Surrogate-model predictions

cubic SrPd2(111)/cubic ZnAl2O4(111)
functional: ML-predicted r2SCAN+rVV10
remark: this method failed a lab check: work of separation
work of separation: 3.03 J/m²

I-4 ZnIn2Te4(100) on Fm-3m PbF2(110)
functional: ML-predicted r2SCAN+rVV10
work of separation: 0.23 J/m²

cubic Ag(100)/monoclinic CuAl(001)
functional: ML-predicted r2SCAN+rVV10
work of separation: 2.66 J/m²

Pnma NiSi(011) on P-3m1 TiTe2(0001)
functional: ML-predicted r2SCAN+rVV10
work of separation: 0.83 J/m²

cubic LuMg(111)/cubic Li2S(111)
functional: ML-predicted r2SCAN+rVV10
remark: this method failed a lab check: work of separation
work of separation: 0.99 J/m²

monoclinic Ca3WO6(10-1)/tetragonal AgLaOS(001)
functional: ML-predicted r2SCAN+rVV10
work of separation: 0.75 J/m²

tetragonal Cu2ZnGeSe4(101)/tetragonal BaO2(001)
functional: ML-predicted r2SCAN+rVV10
work of separation: 0.38 J/m²

tetragonal TiAl(101)/orthorhombic LaInO3(110)
functional: ML-predicted r2SCAN+rVV10
remark: this method failed a lab check: work of separation
work of separation: 2.78 J/m²

P212121 BeO2H2(001) on Pnma GeS(100)
functional: ML-predicted r2SCAN+rVV10
work of separation: 0.33 J/m²

hexagonal CoSn(0001)/cubic BN(111)B
functional: ML-predicted r2SCAN+rVV10
remark: this method failed a lab check: work of separation
work of separation: 3.28 J/m²

hexagonal CaIn2P2(0001)/orthorhombic MgTe2O5(010)
functional: ML-predicted r2SCAN+rVV10
work of separation: 0.94 J/m²

cubic Y2C3(100)/orthorhombic PdSe2(001)
functional: ML-predicted r2SCAN+rVV10
remark: this method failed a lab check: work of separation
work of separation: 2.22 J/m²

tetragonal PbF4(001)/orthorhombic SrHfO3(101)
functional: ML-predicted r2SCAN+rVV10
work of separation: 1.45 J/m²

Ag(111) on SnO2(101) (rutile structure)
functional: ML-predicted r2SCAN+rVV10
remark: this method failed a lab check: a work of adhesion's change between two substrates
work of separation: 1.29 J/m²

CuAu(101) on SrHfO3(001) (orthorhombic perovskite structure)
functional: ML-predicted r2SCAN+rVV10
remark: this method failed a lab check: a work of adhesion's change between two substrates
work of separation: 1.05 J/m²

tetragonal TiSb2(110)/rhombohedral B6O(01-12)
functional: ML-predicted r2SCAN+rVV10
remark: this method failed a lab check: work of separation
work of separation: 2.71 J/m²